Task: estimate the ML-DFT-r2SCAN result for Cu8Se3S9O48 (Pnn2).
Answer: average electron effective mass 11.1 m_e

Q: What does ML-r2SCAN+U give for SnVO<sub>4</sub> (I4<sub>1</sub>/a)?
A: The average electron effective mass is 2.29 m_e.

Q: What does ML-DFT-r2SCAN give for YBiGe2O7 (Imma)?
A: The average electron effective mass is 0.68 m_e.

Task: estimate the ML-DFT-r2SCAN result for CdSi<sub>2</sub>O<sub>5</sub> (P-1).
Answer: average electron effective mass 0.46 m_e

Q: What does ML-r2SCAN+rVV10, without spin-orbit coupling, over all directions give for CuHgSbSe<sub>3</sub> (Cc)?
A: The average electron effective mass is 0.264 m_e.

Task: estimate the ML-DFT-r2SCAN result for GeZnTeO6 (P-31c).
Answer: average electron effective mass 0.28 m_e

Task: estimate the ML-r2SCAN+rVV10 result for C8H12O4W (P21).
Answer: average electron effective mass 9.8 m_e

Q: What does ML-r2SCAN+rVV10 give for CsLiMnTe2 (I-4m2)?
A: The average electron effective mass is 1.63 m_e.